* copper (001) deposited on Mo-terminated A15-structured trimolybdenum silicide (001): ML-r²SCAN+rVV10 interfacial spacing d 1.66 angstrom
* RbNaI2 (space group R-3m): ML-r²SCAN+rVV10 shifted to the HSE06 gap ideal solar conversion efficiency of a 0.5 micron thick PV cell without phonon-assisted absorption 0.0 %
* Zr5Ti5BC5 (space group R-3): ML-DFT (r2SCAN) visible light transmittance of a 10 nm film 30.8 %
* tricalcium tungstate (space group R3): ML-r²SCAN+U, of the electrons alone, at long wavelengths refractive index 1.96